| Crystal | Space group | Case | Theory | Remark | Result |
|---|---|---|---|---|---|
| I-42d CuAlS2(101) on P-3m1 La2O3(0001) | - | - | ML-r2SCAN+rVV10 | this method failed a lab check | work of separation 1.14 J/m² |
| In0.3125Ga0.6875Sb/Al0.875Ga0.125As0.9375Sb0.0625 on ZnS0.25Te0.75(001) | - | - | ML-HSE06 + SOC | this method failed a lab check | hole barrier from the first layer into the second 1.22 eV |
| La2SeS2 | P42/n | - | ML-HSE06 | - | estimated band gap 2.36 eV |
| graphite/1L-InSe contact | - | - | ML-r2SCAN+rVV10 | - | unrelaxed work of separation 0.26 J/m² |
| Cu (100)/1L-α-In₂Se₃ (octahedral In down) contact | - | - | ML-r2SCAN+rVV10 | - | unrelaxed work of separation 1.58 J/m² |
| C49 ZrSi₂ (010) grown on cubic MgAl₂O₄ (111), lattice match 2 | - | - | ML-r2SCAN+rVV10 | this method failed a lab check | work of separation 2.76 J/m² |
| BaO₁₀Sc₂Si₃ | P2₁/m, no. 11 | Ca_{Si} center | ML-HSE06 | further charges may be stable | transition level above valence band (0/-1) 1.48 eV |
| amorphous La₂O₃/SiGe stack | - | - | ML-r2SCAN with hybrid band edges | a learned potential made the glass; this method failed a lab check | electron barrier 2.15 eV |